At the ML-DFT (r2SCAN) level, IrPdSi2Y in I-4m2 shows a resistivity times mean free path along best axis of 11.1 ×10⁻¹⁶ Ω m².
According to ML-DFT (r2SCAN), CuIn3Y2 in Cm has a resistivity times mean free path along best axis of 17.7 ×10⁻¹⁶ Ω m².
At the ML-DFT (r2SCAN) level, ScZr16Si7 in I422 shows a resistivity times mean free path along best axis of 17.4 ×10⁻¹⁶ Ω m².
According to ML-DFT (r2SCAN), FK4La5 in Immm has a resistivity times mean free path along best axis of 31.0 ×10⁻¹⁶ Ω m².
According to ML-r2SCAN+rVV10, Bi2GeLa in I4/mmm has a resistivity times mean free path along best axis of 12.5 ×10⁻¹⁶ Ω m².
According to ML-r2SCAN+rVV10, Ba3Bi2Ge4In in R3m has a resistivity times mean free path along best axis of 27.7 ×10⁻¹⁶ Ω m².
According to ML-DFT (r2SCAN), B6Co12Nd in R-3m has a resistivity times mean free path along best axis of 16.7 ×10⁻¹⁶ Ω m².
According to ML-r2SCAN+rVV10, Ba2Bi6Pt in P-3m1 has a resistivity times mean free path along best axis of 18.5 ×10⁻¹⁶ Ω m².
According to ML-DFT (r2SCAN), AuCaCu2 in Pmma has a resistivity times mean free path along best axis of 11.3 ×10⁻¹⁶ Ω m².
At the ML-DFT (r2SCAN) level, FeGe2SZr4 in P-6m2 shows a resistivity times mean free path along best axis of 23.9 ×10⁻¹⁶ Ω m².
At the ML-r2SCAN+rVV10 level, La4Sb3Se in Cmmm shows a resistivity times mean free path along best axis of 32.8 ×10⁻¹⁶ Ω m².
At the ML-DFT (r2SCAN) level, MnSi2Zr5 in P-4m2 shows a resistivity times mean free path along best axis of 21.6 ×10⁻¹⁶ Ω m².
At the ML-DFT (r2SCAN) level, GeRu5Ta2 in Pbam shows a resistivity times mean free path along best axis of 12.5 ×10⁻¹⁶ Ω m².
According to ML-DFT (r2SCAN), Se2SiY3 in Fddd has a resistivity times mean free path along best axis of 23.1 ×10⁻¹⁶ Ω m².
According to ML-r2SCAN+rVV10, CaGaRhY in R3m has a resistivity times mean free path along best axis of 13.2 ×10⁻¹⁶ Ω m².
At the ML-DFT (r2SCAN) level, La5Pt6Ti in Immm shows a resistivity times mean free path along best axis of 15.6 ×10⁻¹⁶ Ω m².